Surrogate-model predictions for possibly hypothetical materials (not first-principles results)

rhombohedral Ni2Se3 (nickel selenide) in R-3m, rhombohedral / ML-optB86b-vdW / states at Fermi level 0.464 per eV per atom
Ru2Zn3In2 in Pnma / ML-r²SCAN / absorption of a small sphere in water (700 to 1350 nm) 6.31 μm²/μm³
monoclinic GeNiAs2O7 in P21/c, monoclinic / ML-r²SCAN+U / hole density of states mass 8.9 m_e
Yb3AgAl5 in P-62m / ML-r²SCAN / permittivity at 633 nm (ε1) -1.1
monoclinic GaLaRb3PoTe4 in P21/c, monoclinic / ML-r²SCAN+rVV10 shifted to the HSE06 gap / onset of direct absorption at 1 per μm 1.80 eV
Nb3TeCl7 in P3m1 / ML-r²SCAN+rVV10 / electron mass (in the ab plane) 6.3 m_e
Ca3ScSr12 in P4/mmm / ML-r²SCAN / lowest plasma frequency 1.78 eV
triclinic Ca2MnNi4H15Pt2 in P-1, triclinic / ML-r²SCAN+U / distance to the next valence band of its spin 0.101 eV
tetragonal Mg2RuAuN (magnesium ruthenium gold nitride) in P4/mmm, tetragonal / ML-r²SCAN / interband ε2 (2 eV) 13.7
tetragonal PbCu2O4 (lead copper oxide) in I41/a, tetragonal / ML-r²SCAN / cohesive energy 3.93 eV/atom
orthorhombic MnRh6Co5 intermetallic in Cmmm, orthorhombic / ML-r²SCAN / states at the Fermi level 0.702 per eV per atom
monoclinic BaNd5Bi6 intermetallic in C2/m, monoclinic / ML-r²SCAN+rVV10 / resistivity times mean free path along worst axis 48.3 ×10⁻¹⁶ Ω m²
monoclinic platinic bromide in C2/m, monoclinic / ML-r²SCAN+rVV10 / volume 27.8 Å³/atom
trigonal La9Ga3C2 (lanthanum gallium carbide) in P-3m1, trigonal / ML-r²SCAN / hydrostatic bulk modulus 44 GPa
orthorhombic Ag3Cr2TiTe6 (silver chromium titanium telluride) in Pnna, orthorhombic / ML-r²SCAN / elastic constant (C12) 39 GPa
tetragonal CoGaAl2 intermetallic in P42/mnm, tetragonal / ML-r²SCAN / spin polarisation at Fermi level 18 %